Estimates for ideal, clean interfaces

Calculations on Im-3m Ir3Ge7(110) on F-43m TiNiSn(110) with ML-predicted r2SCAN+rVV10 (remark: this method failed a lab check: work of separation) yield a work of separation (WoS) of 3.21 J/m^2.

Calculations on cubic LaRh2(110)/rhombohedral LaCuO3(11-20) with ML-predicted r2SCAN+rVV10 yield a work of separation (WoS) of 4.06 J/m^2.